Machine-learning estimates

ML-r2SCAN meta-GGA predicts that the (211) surface plane of orthorhombic PtRh2Te2 (Ibam, No. 72) has a work function of 4.7 eV.
ML-r²SCAN+U predicts that triclinic barium zinc pyrophosphate (P-1, No. 2) (remark: without LO-TO splitting) has a highest zone-center phonon of 1192 cm-1.
an ML model of a learned potential predicts that Si0.78Sr0.22O0.89N0.59 glass has a density of 3.1 g/cm³.
ML-r²SCAN and r²SCAN+rVV10 predicts that monoclinic aluminum telluride (Cc, No. 9) has an electronic permittivity of 7.2.
ML-r²SCAN+rVV10 predicts that (BrO2)BF4 (Cc) has a bulk modulus of 19 GPa.
ML-r²SCAN+rVV10 predicts that orthorhombic Rb4Au2AsP (Amm2, No. 38) (temperature: 300) has a mean lattice thermal conductivity with one isotope of each element at 300 K by the Boltzmann equation in r2SCAN of 0.7 W/(m K).
ML-HSE06 hybrid DFT predicts that cubic SiBr4O6 (Im-3m, No. 229) has a predicted band gap of 2.5 eV.
ML-r2SCAN meta-GGA gives the (01-12) surface plane of rhombohedral sodium hexafluorobismuthate (R-3, No. 148) (from the bulk band edges) an ionization potential of 10.8 eV.
ML-r2SCAN meta-GGA predicts that Sn at infinite dilution in fcc chromium has a heat of solution from its element of 1.0 eV.
ML-GW (G0W0 from r²SCAN) gives orthorhombic CdZn2O2S (Cmc21, No. 36) a predicted band gap of 2.2 eV.
ML-r2SCAN meta-GGA predicts that the (110) surface plane of monoclinic Co2Ni4Pt3 (C2/m, No. 12) has a surface energy of 2.2 J/m2.
ML-HSE06 hybrid DFT predicts that a Sn dopant on an O site in post-aragonite barium carbonate (remark: further charges may be stable) has a transition level above valence band (0/-1) of 3.9 eV.